ML estimates for real and hypothetical materials (not simulated directly):

(022̄1)-oriented rhombohedral C₅Hf₃Ta₂ surface [R3̄m, no. 166]
functional: ML-r2SCAN
vacuum work function: 3.5 eV

(312̄)-oriented monoclinic C₄Nb₃Ta₂ surface [C2/m, no. 12]
functional: ML-r2SCAN
energy of hydrogen adsorption with the regularized-restored SCAN (r²SCAN) functional: -0.6 eV

DyOCl [P4/nmm], at 300 K
functional: ML-r2SCAN
isotopically pure lattice thermal conductivity: 5 W m-1 K-1

rhombohedral Mg₂O₁₄Sb₃Sc₃ [R3̄m, no. 166], at 300 K
functional: ML-r2SCAN
isotopically pure lattice thermal conductivity: 4 W m-1 K-1

non-crystalline IGTO (Sn:In:Ga = 66:25:9)
functional: ML-r2SCAN+rVV10
remark: a learned potential made the glass
mass density: 6.6 g/cm3

trigonal Ge₃NdNpSi₃ [P3, no. 143]
functional: ML-r2SCAN
remark: 4f levels left out
estimated bandgap: 0.0 eV

non-crystalline Ga-Si-N (17 at.% Si and 7 at.% N, balance Ga, density 3.176 g/cm³)
functional: ML-r2SCAN+rVV10
remark: a learned potential made the glass
formation energy per atom: 0.2 eV/atom

tetragonal InV₄Zr₃ [P4/mmm, no. 123]
functional: ML-r2SCAN
ħω_p: 2.1 eV

Ba12MgZn5 [Immm], (010) surface
functional: ML-r2SCAN
r2SCAN E_ad(CH₃): 0.1 eV

monoclinic Ag₅Ba₂ScSe₆ [C2/m, no. 12]
functional: ML-r2SCAN+rVV10
electron band mass: 0.7 m₀

monoclinic AlSr₃Zn₃ [C2/m, no. 12]
functional: ML-r2SCAN
ħω_p: 2.8 eV

trigonal O₃S₂V₂ [P3̄m1, no. 164]
functional: ML-r2SCAN+U
bulk modulus B_0: 40 GPa

rock-salt MgO(100) grown on orthorhombic Bi₂TeO₆(010)
functional: ML-r2SCAN+rVV10
remark: this method failed a lab check
W_sep: 1.1 J/m²

AlB2-type YSi₂(101̄0)/trigonal BPO₄(011̄2)
functional: ML-r2SCAN+rVV10 with HSE06 band edges
remark: this method failed a lab check
electron injection barrier: 2.8 eV

Ga2PdMoO6 [C2/c]
functional: ML-r2SCAN+U
hole effective mass: 4 m₀

orthorhombic AlGa₅Ti₆ [Immm, no. 71]
functional: ML-r2SCAN
bulk resistivity at room temperature: 19 μΩ-cm